a-ZrO₂–AlSi interface, with 2 O/nm² at the interface | ML-r2SCAN (remark: a learned potential made the glass; this method failed a lab check) | effective work function of the metal on the dielectric: 3.6 eV
amorphous Al74Si18B8 oxynitride with 46% N | ML-r2SCAN with HSE06's shift (remark: a learned potential made the glass; this method failed a lab check) | estimated optical band gap (Tauc): 4.7 eV
Ga-Te glass (33 at.% Te, balance Ga) | ML-r2SCAN+rVV10 (remark: a learned potential made the glass) | formation energy per atom (E_form): -0.1 eV/atom
Zr₃Au on top of SiGe(001) | ML-r2SCAN with HSE06 band edges (remark: this method failed a lab check) | Schottky barrier to the conduction band: 0.4 eV
hafnium boron oxide glass (Hf₀.₉₂B₀.₀₈O₁.₉₆) | ML-r2SCAN+rVV10 (remark: a learned potential made the glass) | formation energy per atom (E_form): -3.7 eV/atom
amorphous Al46Y28W16Ge10 oxide | ML-r2SCAN with HSE06's shift (remark: a learned potential made the glass; this method failed a lab check) | estimated optical band gap (Tauc): 4.5 eV
TiN on GaN(000-1) | ML-r2SCAN with HSE06 band edges (remark: this method failed a lab check) | Schottky barrier to the conduction band: 0.3 eV
TiRbHSb₃O₁₀ [C2/c] | ML-HSE06 | estimated energy band gap: 1.0 eV
ordered Li₂CuAs₀.₅P₀.₅ [Pmn2₁], P-site vacancy (V_P), in the growth that favours it most | ML-r2SCAN with HSE06 band edges (remark: further charges may be stable) | defect formation energy at mid-gap: 1.9 eV
BiY₂S [P2/m] | ML-r2SCAN | bulk modulus: 70 GPa
Al₅CoMn [Cmcm] | ML-r2SCAN | bulk modulus: 112 GPa
MoN₂ [P6₃/mmc], N-site C (C_N) | ML-HSE06 (remark: further charges may be stable) | (0/−) defect level above the top of the valence band: 0.0 eV